ML estimates for possibly hypothetical materials (not calculations).

ML-GW (G0W0@r2SCAN) gives cubic Mg3La2Ge3O12 (No. 230) a predicted energy gap of 5.84 eV. ML-r2SCAN and r2SCAN+rVV10 predicts that cubic CoGaCr4S8 (No. 216) has a high-frequency dielectric constant of 10.9. ML-DFT (r2SCAN) predicts that a film of Cu2Sb on BAs(001) has a γ_int of 0.66 J m⁻². ML-r2SCAN+rVV10 gives orthorhombic Cs2BiSb (No. 19) an average linear thermal expansivity at T = 300 K of 27.8 ×10⁻⁶ K⁻¹. an ML model of the study of adsorption in HSE06+D4 (starting from r2SCAN's structures) gives a (111)-oriented η-carbide Nb3Cr3C surface a hydrogen adsorption energy E_ads at the HSE06-D4 level of -1.53 eV. ML-DFT (r2SCAN) gives crystalline Ag3Re on amorphous Al2O3 with 7 O/nm² between them (remark: a learned potential made the glass; this method failed a lab check) a Φm,eff of 5.87 eV. ML-r2SCAN+rVV10 gives amorphous Si71Ge22Al7 oxide (remark: a learned potential made the glass) a mass density of 2.57 g cm⁻³. ML-r2SCAN+rVV10 predicts that Sr5In2As6 (Pbam) has a mh* of 0.53 m₀. ML-DFT (r2SCAN) predicts that crystalline Ni3Ag on amorphous ZrO2 (remark: a learned potential made the glass; this method failed a lab check) has a Φm,eff of 4.39 eV. ML-DFT (r2SCAN) predicts that TiAl2 on ZnTe(110) has a γ_int of 1.10 J m⁻². ML-hybrid DFT (HSE06) predicts that monoclinic SrBeCO4 (No. 8) has a predicted energy gap of 6.53 eV. ML-HSE06+D3 gives monoclinic Mn8Cu3Te (No. 12) a predicted energy gap of 0.00 eV. ML-DFT (r2SCAN) gives tetragonal ZnBr2 (No. 136) (T = 300 K) an isotopically pure κph of 1.32 W/m·K. ML-hybrid DFT (HSE06) predicts that orthorhombic FrGaI4 (No. 62) has a predicted energy gap of 3.51 eV. ML-r2SCAN with hybrid band edges predicts that a-Ac0.6Nb0.4O1.9/GaN (remark: a learned potential made the glass; this method failed a lab check) has a conduction band offset Ec(Ac0.6Nb0.4O1.9) − Ec(GaN) of 1.53 eV. ML-r2SCAN+rVV10 predicts that an InGaSb2(100) [zincblende (110)]/PdSb2(100) junction (remark: this method failed a lab check) has a separation work of 0.93 J m⁻².